Surrogate-model predictions

According to estimated r2SCAN+rVV10, P4132 Mo3Al2C(110) on Pm-3n V3Si(110) has a work per unit area to separate the interface into two free surfaces of 5.44 J/m².
According to estimated r2SCAN+rVV10, K(110) in contact with Pt-terminated PtCoO<sub>2</sub>(0001) (delafossite type) (remark: this method has passed no lab check, and failed one on pairs that react) has a reversible work per unit area to separate the interface into two free surfaces of 1.79 J/m².